These calculated values have been blurred a little, so none is exact.

Modelling the PbSnO3/LaSc0.75In0.25O3 heterojunction, pseudomorphic on PbSnO3(001) with approximate dielectric-dependent hybrid with spin–orbit coupling, one finds that the valence band offset (PbSnO3 relative to LaSc0.75In0.25O3) is 0.51 eV.
Property: valence band offset (In0.875Al0.125As relative to GaSb); system: the InAlAs (In content 87.5%)/GaSb heterojunction, pseudomorphic on GaSb(110); approximate HSE06 with spin–orbit coupling value: about -0.7 eV.
If approximate HSE06 with spin–orbit coupling is used for In0.125Al0.875As0.3125P0.6875/AlAs0.9375P0.0625 on GaAs(001), the resulting valence band offset (In0.125Al0.875As0.3125P0.6875 relative to AlAs0.9375P0.0625) is -0.06 eV.
Within approximate dielectric-dependent hybrid with spin–orbit coupling, the valence band offset (KNb0.5Sb0.5O3 relative to Y0.5Bi0.5ScO3) for KNb0.5Sb0.5O3/Y0.5Bi0.5ScO3 on SrTiO3(001) comes to -1.39 eV.
For the valence band offset (SrHf0.75Ti0.25O3 relative to CaZrO3) of the SrHf0.75Ti0.25O3/CaZrO3 heterojunction, pseudomorphic on KTaO3(001), approximate dielectric-dependent hybrid with spin–orbit coupling yields about 0.05 eV.
The approximate HSE06 with spin–orbit coupling prediction for the valence band offset (InP relative to In0.6875Al0.0625Ga0.25As) of the InP/In0.6875Al0.0625Ga0.25As heterojunction, pseudomorphic on InP(001) is -0.47 eV.
Next is the InAlP (In content 25%)/Ge heterojunction, pseudomorphic on GaAs(110), where approximate HSE06 with spin–orbit coupling puts the valence band offset (In0.25Al0.75P relative to Ge) at about -1.6 eV.
[approximate HSE06 with spin–orbit coupling] The valence band offset (Al0.5625Ga0.4375N relative to In0.0625Al0.625Ga0.3125N) for the AlGaN (Al content 56.25%)/In0.0625Al0.625Ga0.3125N heterojunction, pseudomorphic on GaN(0001) (remark: this method failed a lab check: barrier for holes) is 0.1 eV.
In this work, the valence band offset (GaAs0.4375P0.5625 relative to In0.5625Al0.4375As0.1875P0.8125) for the GaAsP (P content 56.25%)/In0.5625Al0.4375As0.1875P0.8125 heterojunction, pseudomorphic on GaAs(001) at the approximate HSE06 with spin–orbit coupling level is 0.5 eV.
For the valence band offset (AgTaO3 relative to CaHfO3) of the AgTaO3/CaHfO3 heterojunction, pseudomorphic on SrTiO3(001), approximate dielectric-dependent hybrid with spin–orbit coupling yields 0.89 eV.
With approximate HSE06 with spin–orbit coupling, the valence band offset (CdTe relative to Hg0.4375Cd0.3125Mg0.25Se0.125Te0.875) for the CdTe/Hg0.4375Cd0.3125Mg0.25Se0.125Te0.875 heterojunction, pseudomorphic on CdTe(110) is -0.15 eV.
The table lists the approximate HSE06 with spin–orbit coupling valence band offset (Al0.6875Ga0.3125As relative to AlAs) for Al0.6875Ga0.3125As/AlAs on In0.25Al0.75P(001) as 0.44 eV.
Entry for the La0.5Y0.5InO3/PbHf0.75Ti0.25O3 heterojunction, pseudomorphic on La0.5Y0.5InO3(001): approximate dielectric-dependent hybrid with spin–orbit coupling valence band offset (La0.5Y0.5InO3 relative to PbHf0.75Ti0.25O3) = about -1.0 eV.
Method: approximate HSE06 with spin–orbit coupling; property: valence band offset (AlAs0.1875P0.8125 relative to GaP); structure: the AlAsP (P content 81.25%)/GaP heterojunction, pseudomorphic on GaP(110); value: about -0.6 eV.
Modelling the Si0.9375Ge0.03125Sn0.03125/Si0.71875Ge0.15625Sn0.125 heterojunction, pseudomorphic on Si0.5Ge0.5(001) with approximate HSE06 with spin–orbit coupling, one finds that the valence band offset (Si0.9375Ge0.03125Sn0.03125 relative to Si0.71875Ge0.15625Sn0.125) is -0.09 eV.
